## AgHg2AlTe4 (space group I-42m), interstitial H, in the growth that favours it most
ML-r2SCAN+rVV10 with HSE06 band edges results
remark: further charges may be stable
formation energy ΔEf with the Fermi level at the center of the bandgap: 1.4 eV

## polar orthorhombic ZrO2, Na interstitial
an ML model of the study of a defect (r2SCAN, against HSE06's band edges, with one trapped carrier's self-interaction removed) results
remark: further charges may be stable
defect formation energy E_f (EF at midgap, most favorable chemical potentials): 2.0 eV

## monoclinic SnCdCu2Se2S2 (space group C2), K interstitial
an ML model of the study of a defect (r2SCAN, against HSE06's band edges) results
remark: further charges may be stable
defect formation energy E_f (EF at midgap, most favorable chemical potentials): 2.3 eV

## Cd3SiO5 (space group P4/nmm), Zr on Si's site, in the growth that favours it most
ML-r2SCAN with HSE06 band edges results
remark: further charges may be stable
formation energy ΔEf with the Fermi level at the center of the bandgap: 1.3 eV

## cubic Pt3Zr3Sb4 (space group I-43d), Sn substitutional on Sb
an ML model of the study of a defect (r2SCAN, against HSE06's band edges) results
remark: further charges may be stable
defect formation energy E_f (EF at midgap, most favorable chemical potentials): 0.4 eV

## monoclinic InCdHgAgS4 (space group Pc), missing S atom, under the most favorable growth conditions for the defect
ML-r2SCAN with HSE06 band edges results
remark: further charges may be stable
formation energy ΔEf with the Fermi level at the center of the bandgap: 1.4 eV

## Ca2ThPd8O20 (space group I422), Dy on Ca's site, in the growth that favours it most
ML-r2SCAN with HSE06 band edges results
remark: further charges may be stable
formation energy ΔEf with the Fermi level at the center of the bandgap: 0.2 eV